Estimates, from a fitted model

# ML-estimated smallest direct gap [electron volts]; ML-estimated highest phonon frequency [THz]
ScI3H6N2 = 3.09 79.7
Tl4Sn5Se6S6 = 1.65 9.52
HfMgN2 = 2.83 18.4
Sn0.5In0.5S = 1.57 8.34
Ca3Y2Si7O20 = 7.35 32.7
Cr4GeTe6Se = 0.62 7.83
Eu3Ag2Si2O8 (I-43d, #220) = 2.23 23.3
DyCrS3 = 1.03 11.1
AlCuGeTe4 = 0.91 9.22
S2Te = 1.88 11.3
Li2Ti3O7 (P-1, #2) = 4.20 25.2
IrIn3P3 = 1.26 10.9
KIn2Br7 = 4.08 7.23
Sr3Ag2Sn2Se8 (I-43d, #220) = 1.83 6.38
Cs2AgBiBr5.5I0.5 = 2.50 5.30
KBaNa6AsS7 = 3.16 12.0
Ba2Ga2Se5 (P-3m1, #164) = 2.24 8.83
In2S10Sc3Tl5 = 2.35 9.87
VPS4 = 1.45 18.8
ZrPCl = 1.85 11.2
RbLuTe2 = 2.88 4.33
Cd2Si = 1.10 6.22
BeWN2 = 2.31 26.5
CuMgS2 = 1.71 11.4